monolayer HfSe2 on VTe2 / ML-r²SCAN+rVV10 with HSE06 band edges (remark: this method failed a lab check) / Schottky barrier to the conduction band: 0.27 eV
1L phosphorene/NbS2 / ML-r²SCAN+rVV10 with HSE06 band edges (remark: this method failed a lab check) / Schottky barrier to the conduction band: 1.34 eV
1L MoSSe (Se side down)/Cu3Au(111) / ML-r²SCAN+rVV10 with HSE06 band edges (remark: this method failed a lab check) / Schottky barrier to the conduction band: 0.76 eV
1L WSi2N4/As(01-12) / ML-r²SCAN+rVV10 with HSE06 band edges (remark: this method failed a lab check) / Schottky barrier to the conduction band: 1.42 eV
1L GaSe/Cd(10-10) / ML-r²SCAN+rVV10 with HSE06 band edges (remark: this method failed a lab check) / Schottky barrier to the conduction band: 0.73 eV
1L PtSe2/Nb2CS2 / ML-r²SCAN+rVV10 with HSE06 band edges (remark: this method failed a lab check) / Schottky barrier to the conduction band: 1.39 eV
1L SnSe2/Zn(0001) / ML-r²SCAN+rVV10 with HSE06 band edges (remark: this method failed a lab check) / Schottky barrier to the conduction band: 0.05 eV
1L HfSe2/CoSi2(110) / ML-r²SCAN+rVV10 with HSE06 band edges (remark: this method failed a lab check) / Schottky barrier to the conduction band: 0.30 eV
1L SnS2/Rh(110) / ML-r²SCAN+rVV10 with HSE06 band edges (remark: this method failed a lab check) / Schottky barrier to the conduction band: 0.61 eV
1L MoTe2/Hf(0001) / ML-r²SCAN+rVV10 with HSE06 band edges (remark: this method failed a lab check) / Schottky barrier to the conduction band: 0.61 eV
1L PtSe2/Ag(111) / ML-r²SCAN+rVV10 with HSE06 band edges (remark: this method failed a lab check) / Schottky barrier to the conduction band: 0.73 eV
1L HfSe2/Ta2Se / ML-r²SCAN+rVV10 with HSE06 band edges (remark: this method failed a lab check) / Schottky barrier to the conduction band: 0.18 eV
1L SnO/Cu3Au(111) / ML-r²SCAN+rVV10 with HSE06 band edges (remark: this method failed a lab check) / Schottky barrier to the conduction band: 1.48 eV
1L h-BN/ZrTe2 / ML-r²SCAN+rVV10 with HSE06 band edges (remark: this method failed a lab check) / Schottky barrier to the conduction band: 3.85 eV
1L α-In2Se3 (octahedral In down)/Ni(111) / ML-r²SCAN+rVV10 with HSE06 band edges (remark: this method failed a lab check) / Schottky barrier to the conduction band: -0.32 eV
monolayer HfS2 on Ta(110) / ML-r²SCAN+rVV10 with HSE06 band edges (remark: this method failed a lab check) / Schottky barrier to the conduction band: 0.50 eV
1L ZrS2/TiTe2 / ML-r²SCAN+rVV10 with HSE06 band edges (remark: this method failed a lab check) / Schottky barrier to the conduction band: 0.28 eV
1L arsenene/Cu(110) / ML-r²SCAN+rVV10 with HSE06 band edges (remark: this method failed a lab check) / Schottky barrier to the conduction band: 0.64 eV
1L BiOBr/Au(111) / ML-r²SCAN+rVV10 with HSE06 band edges (remark: this method failed a lab check) / Schottky barrier to the conduction band: -0.08 eV
1L WSe2/Ti(10-10) / ML-r²SCAN+rVV10 with HSE06 band edges (remark: this method failed a lab check) / Schottky barrier to the conduction band: 0.81 eV
monolayer HfS2 on Ti2CCl2 / ML-r²SCAN+rVV10 with HSE06 band edges (remark: this method failed a lab check) / Schottky barrier to the conduction band: 0.25 eV
1L GaTe/Cd(10-10) / ML-r²SCAN+rVV10 with HSE06 band edges (remark: this method failed a lab check) / Schottky barrier to the conduction band: 0.53 eV
1L PtSe2/Zr(10-10) / ML-r²SCAN+rVV10 with HSE06 band edges (remark: this method failed a lab check) / Schottky barrier to the conduction band: 1.66 eV
1L PbI2/RhTe2 / ML-r²SCAN+rVV10 with HSE06 band edges (remark: this method failed a lab check) / Schottky barrier to the conduction band: 0.78 eV
monolayer α-In2Se3 (octahedral In down) on Al(100) / ML-r²SCAN+rVV10 with HSE06 band edges (remark: this method failed a lab check) / Schottky barrier to the conduction band: -0.01 eV
1L MoSe2/Mo(110) / ML-r²SCAN+rVV10 with HSE06 band edges (remark: this method failed a lab check) / Schottky barrier to the conduction band: 0.76 eV
1L PdSe2/TiN(100) / ML-r²SCAN+rVV10 with HSE06 band edges (remark: this method failed a lab check) / Schottky barrier to the conduction band: 0.66 eV
monolayer WSSe (S side down) on VTe2 / ML-r²SCAN+rVV10 with HSE06 band edges (remark: this method failed a lab check) / Schottky barrier to the conduction band: 0.84 eV
1L WSi2N4/TiC(100) / ML-r²SCAN+rVV10 with HSE06 band edges (remark: this method failed a lab check) / Schottky barrier to the conduction band: 1.39 eV
monolayer WSe2 on WSi2(110) / ML-r²SCAN+rVV10 with HSE06 band edges (remark: this method failed a lab check) / Schottky barrier to the conduction band: 0.63 eV
1L SnSe/IrO2(110) / ML-r²SCAN+rVV10 with HSE06 band edges (remark: this method failed a lab check) / Schottky barrier to the conduction band: 0.90 eV
1L SnSe2/Cu(100) / ML-r²SCAN+rVV10 with HSE06 band edges (remark: this method failed a lab check) / Schottky barrier to the conduction band: 0.14 eV